Machine-learning estimates, not calculations

formula  space group  system  theory  result
monoclinic HfO2  P21/c  Mn on Hf's site next to Ti on Hf's site  estimated HSE06 hybrid DFT  E_bind for Fermi energy at the conduction band edge (isolated defects minus complex) -0.82 eV
4H-SiC  -  Cl incorporated on the Si sublattice paired with P incorporated on the C sublattice (Cl_Si–P_C)  ML-HSE06 hybrid DFT  E_bind for Cl_Si[0] + P_C[+1] -> (Cl_Si–P_C)[+1] (isolated defects minus complex) 1.03 eV